Surrogate-model predictions for possibly hypothetical materials (not simulated directly)

We ran ML-r2SCAN+rVV10 with HSE06 band edges on ruthenium (10-10) [P6_3/mmc]/Ba2OTe (001) [P4/nmm] (remark: this method failed a lab check) and found that its electron barrier is 0.21 eV.

We ran ML-r2SCAN+rVV10 with HSE06 band edges on titanium monoselenide (10-10) [P6_3/mmc]/SrAu2O4 (112) [I4_1/a] (remark: this method failed a lab check) and found that its electron barrier is 1.10 eV.

We ran ML-r2SCAN+rVV10 with HSE06 band edges on Pnma IrGe(001) on P-4m2 Si3Ge(110) [diamond structure (100)] (remark: this method failed a lab check) and found that its electron barrier is 0.51 eV.

When R-3m Sb(01-15) on Fm-3m BaF2(111) is calculated with ML-r2SCAN+rVV10 with HSE06 band edges (remark: this method failed a lab check), the electron barrier is 3.92 eV.

When PtCoO2 (01-12) [R-3m]/barium tungstate (001) [I4_1/a] is calculated with ML-r2SCAN+rVV10 with HSE06 band edges (remark: this method failed a lab check), the electron barrier is 2.50 eV.

When tantalum dioxide (100) [P4_2/mnm]/hafnium oxide (001) [P4_2/nmc] is calculated with ML-r2SCAN+rVV10 with HSE06 band edges (remark: this method failed a lab check), the electron barrier is 1.46 eV.

We ran ML-r2SCAN+rVV10 with HSE06 band edges on titanium diantimonide (110) [I4/mcm]/zinc fluoride (100) [P4_2/mnm], lattice match 2 (remark: this method failed a lab check) and found that its electron barrier is 1.01 eV.

When trititanium aluminide (0001) [P6_3/mmc]/aluminum nitride (11-20) [P6_3mc] is calculated with ML-r2SCAN+rVV10 with HSE06 band edges (remark: this method failed a lab check), the electron barrier is 2.27 eV.

When tantalum hemicarbide (10-10) [P-3m1]/barium orthostannate (001) [I4/mmm] is calculated with ML-r2SCAN+rVV10 with HSE06 band edges (remark: this method failed a lab check), the electron barrier is 0.15 eV.

When Pnma PtSi(100) on P4/nmm PrOI(001) is calculated with ML-r2SCAN+rVV10 with HSE06 band edges (remark: this method failed a lab check; 4f levels left out), the electron barrier is 1.87 eV.

When P63/mmc Hf(10-11) on F-43m NbFeSb(110) is calculated with ML-r2SCAN+rVV10 with HSE06 band edges (remark: this method failed a lab check), the electron barrier is 0.46 eV.

When Pm-3m Sc3InN(110) on Fd-3m MgAl2O4(110) is calculated with ML-r2SCAN+rVV10 with HSE06 band edges (remark: this method failed a lab check), the electron barrier is 2.31 eV.

When tungsten carbide (10-10) [P-6m2]/strontium titanate (100) [Pm-3m] is calculated with ML-r2SCAN+rVV10 with HSE06 band edges (remark: this method failed a lab check), the electron barrier is 1.26 eV.

We ran ML-r2SCAN+rVV10 with HSE06 band edges on Pm-3n Mo3Ge(111) on R-3m RbLaSe2(10-14) (remark: this method failed a lab check) and found that its electron barrier is 0.62 eV.

When silver (111) [Fm-3m]/Ba3P4 (110) [Fdd2] is calculated with ML-r2SCAN+rVV10 with HSE06 band edges (remark: this method failed a lab check), the electron barrier is 0.34 eV.

We ran ML-r2SCAN+rVV10 with HSE06 band edges on P63/mmc C(0001) on F-43m Li2AgSb(110) (remark: this method failed a lab check) and found that its electron barrier is 1.09 eV.